Pb5Zr3Ti2O15 (#8) / ML-r2SCAN shifted to the HSE06 gap / constringence 21.0
SrYb(CN2)Br2 (#8) / ML-r2SCAN shifted to the HSE06 gap + SOC / photon energy hν at the 1 per micron onset of direct absorption 2.73 eV